| Crystal | Symmetry | Theory | Remark | Result |
|---|---|---|---|---|
| MgSnTeO6 | P312 | ML-r2SCAN | - | hole effective mass 4.6 m0 |
| junction between Ge₀.₄₆₈₇₅Si₀.₅₃₁₂₅ and Ga₀.₅Al₀.₅As, strained to Si (110) | - | ML-HSE06 + SOC | this method failed a lab check | barrier height for holes going from Si₀.₅₃₁₂₅Ge₀.₄₆₈₇₅ to Al₀.₅Ga₀.₅As 0.31 eV |